Surrogate-model predictions

{"formula": "4H-SiC", "sg": "P63mc, no. 186", "case": "vanadium at the silicon position next to platinum at the carbon position", "xc": "ML-HSE06", "remark": "shallow levels aren't counted", "(+/0) level relative to the valence band maximum [eV]": 1.63}
{"formula": "c-In2O3", "case": "1NN complex of substitutional Na on the In site with a single Lu atom replacing In", "xc": "surrogate HSE06", "neutral complex dissociation energy [eV]": 0.2}
{"formula": "monoclinic ZrO2", "sg": "P21/c", "case": "Nb_Zr-K_i complex", "xc": "surrogate HSE06", "remark": "shallow levels aren't counted", "transition level below conduction band (+1/0) [eV]": 1.07}
{"formula": "bulk 2H-WSe2", "case": "Ni interstitial beside As substituting for Se", "xc": "ML-predicted HSE06", "remark": "shallow levels aren't counted", "position of the 0/-1 level above the VBM [eV]": 1.19}
{"formula": "C-type Y2O3", "case": "nearest-neighbor pair of a Be atom at an interstitial site and Sr at an Y site", "xc": "estimated HSE06", "binding energy when E_F lies at the conduction band's bottom [eV]": 0.02}
{"formula": "low quartz (silica)", "case": "complex of a substitutional Ge impurity at the Si site and vanadium at an interstitial site", "xc": "ML-estimated HSE06", "remark": "shallow levels aren't counted", "(2+/1+) charge transition level above the VBM [eV]": 2.84}
{"formula": "La2O3", "sg": "P-3m1", "case": "interstitial tantalum diffusion, hexagonal, charge +3", "xc": "ML-predicted r2SCAN", "migration barrier [eV]": 1.81}
{"formula": "alpha-Al2O3", "case": "C on O's site next to a vacancy of Al", "xc": "surrogate HSE06", "reaction energy gain for C_O(+4) + v_Al(+1) → C_O–v_Al(+5) [eV]": 7.19}